The ML-estimated thermal conductivity of Ag3TaS3.37Se0.63, for what it's worth, is 0.0154 W/(cm K).
The ML-estimated thermal conductivity of BaAs₆S₁₀, for what it's worth, is 0.0098 W/(cm K).
The ML-estimated thermal conductivity of CrAs₀.₉₂Pd₀.₀₈, for what it's worth, is 0.0312 W/(cm K).